Rough figures, taken from calculations and perturbed at random

Q: What does approximate HSE06 give for the In_Hf-Mg_Hf pair in monoclinic HfO2 (P21/c)?
A: The transition level below conduction band (-1/-3) is 3.88 eV.

Q: What does approximate HSE06 give for the O vacancy paired with N occupying one O site at nearest-neighbour distance in monoclinic ZrO2?
A: The complex binding energy for total charge +4 is -0.41 eV.

Task: estimate the approximate HSE06 result for Si occupying one Ga site as a nearest neighbour of Sn substituting for Ga in wurtzite GaN (P63mc).
Answer: neutral binding energy -0.51 eV

Q: What does approximate r2SCAN give for mobile interstitial Ge carrying total charge +2 in bulk 2H-MoS2 (remark: r2SCAN's barrier changed by -0.16 eV from the smaller supercell to the larger, so it may not be converged in the cell's size)?
A: The hopping barrier for long-range diffusion (within the (0 0 1) plane) is 1.43 eV.

Q: What does approximate HSE06 give for a nearest-neighbor pair of As substituting for Si and As substituting for Si in 4H-SiC (P63mc) (remark: a level of As_Si–As_Si(0) may be missing)?
A: The transition level above valence band (+2/0) is 2.64 eV.